A machine-learned model estimated all of the following values to approximate the stated functional; they are not calculations or measurements. Some random noise has been added.

Evaluating the pair dissociation energy (energy needed to split the neutral pair into isolated neutral defects) for the nearest-neighbour pair of an added Hf atom on top of the layer and P occupying one S site in monolayer WS2 with surrogate HSE06 gives 1.5 eV.
The defect-pair binding energy (all species neutral, positive for attraction) for a single Si atom replacing Ce with an interstitial Ni atom as its nearest neighbour in fluorite CeO2, according to surrogate HSE06, is 3.0 eV.
For the impurity-modified work of separation for the interface between Co(0001) and bixbyite-type Y2O3(110) containing 1.1e15 atoms/cm² of S (remark: not checked against measurements), the surrogate r2SCAN value is 0.56 J/m2.
In the surrogate r2SCAN description of the Pt(001)/rock salt-type KCl(110) interface after the addition of S at 2.9 atoms per nm² (remark: not checked against measurements), the relaxed interfacial work of separation is 0.1 J/m2.
For reference, the surrogate r2SCAN relaxed adhesion energy (work per area to split the interface, minimized over which surface keeps the impurity) for an overlayer of Ca(111) on Ti-ended 211 MAX-type Ti2AlC(0001) with 13.5 atoms of S per square nanometre at the buried interface (remark: not checked against measurements) is 2.9 J/m².
